Surrogate-model predictions

With estimated DFT-HSE06, we obtain for a Cu interstitial defect complexed with Mn replacing Hf in monoclinic hafnium dioxide (P2_1/c, No. 14) an association energy for Mn_Hf^• + Cu_i^•• -> (Mn_Hf–Cu_i)^••• (positive means attraction) of 0.1 eV.